Surrogate-model predictions

Crystal	Space group	Case	Theory	Result
GaN	P63mc	Y migration by the interstitial mechanism, wurtzite, charge +3	ML-predicted r2SCAN	kinetic barrier to long-range diffusion 1.64 eV
monoclinic HfO2	-	extra, interstitial N atom beside Sn at a Hf site	ML-HSE06	charge-conserving binding energy for Sn_Hf(0) + N_i(+3) → Sn_Hf–N_i(+3) 0.56 eV